ML-r²SCAN gives Y₂In (Pnma, #62) an unscreened free-electron (Drude) plasma energy of 2.06 eV.